Machine-learning estimates, not calculations

a VTc (111)/ThTe (111) junction was studied in ML-r2SCAN+rVV10, where its work of separation equals 3.65 J m-2. CuAu(101) on BaO-ended BaSnO3(001) (cubic perovskite structure) was studied in ML-r2SCAN+rVV10 (remark: this method failed a lab check: a work of adhesion's change between two substrates), where its work of separation equals 0.7 J m-2. P4/mmm PdHg(101) on P2/c InTaO4(010) was studied in ML-r2SCAN+rVV10 (remark: this method failed a lab check: work of separation), where its work of separation equals 0.88 J m-2. Within ML-r2SCAN+rVV10, orthorhombic perovskite-structured LaGaO$_{3}$ (120) covered by Cu (001) (remark: this method failed a lab check: a work of adhesion's change between two substrates) is found to have a work of separation of 1.19 J m-2. Within ML-r2SCAN+rVV10, a LiTl (100)/KMgH$_{3}$ (100) junction (remark: this method failed a lab check: work of separation) is found to have a work of separation of 0.4 J m-2. a Pt$_{3}$Si (11$\bar{1}$)/Ni (111) junction was studied in ML-r2SCAN+rVV10, where its work of separation equals 3.88 J m-2. a Ti (10$\bar{1}$0)/TaSi$_{2}$ (10$\bar{1}$0) junction was studied in ML-r2SCAN+rVV10, where its work of separation equals 5.25 J m-2. I4/mmm SrGa4(112) on P6/mmm ZrB2(10-11) was studied in ML-r2SCAN+rVV10, where its work of separation equals 2.08 J m-2.